Rough figures, taken from calculations and perturbed at random

## baddeleyite-type HfO2, single Ca atom replacing Hf and the Mg-on-Hf substitution side by side
approximate HSE06 results
remark: the host may rearrange around Ca_Hf–Mg_Hf(-2); Ca_Hf–Mg_Hf(-4) may not be converged
transition level above valence band (-2/-4): 1.94 eV

## wurtzite AlN in P63mc, nearest-neighbor pair of substitutional Y on the Al sublattice and S substituting for N
approximate HSE06 results
defect-pair binding energy for S_N(0) + Y_Al(0) → S_N–Y_Al(0): 0.22 eV